Machine-learning estimates, not calculations

α-GaN, Li interstitial beside C replacing a Ga atom; ML-estimated HSE06; binding energy for all-neutral constituents: 0.95 eV
tetragonal SrTiO3, complex formed by vanadium in an interstitial position and the oxygen vacancy; ML-predicted HSE06; complex binding energy (positive = bound) for Fermi level at the host's own trapped hole's level: 0.06 eV
TaN, Sn substituting Ta and migrating via a Ta vacancy, WC-type; estimated r2SCAN; diffusion barrier: 3.5 eV
polar orthorhombic HfO2, nearest-neighbor pair of a Ta_Hf substitution and Mo at a Hf site; ML-predicted HSE06; Fermi-level-dependent binding energy at the conduction band's bottom: -1.8 eV